Estimated by a model fitted to DFT

{"compound": "Fm-3m Rh(110) on Fd-3m PrPt2(100)", "method": "surrogate r2SCAN+rVV10", "ideal work of separation [J/m^2]": 4.4}
{"compound": "orthorhombic Ir2Si(010) on a tetragonal Ti5Te4(100) substrate", "method": "surrogate r2SCAN+rVV10", "ideal work of separation [J/m^2]": 1.36}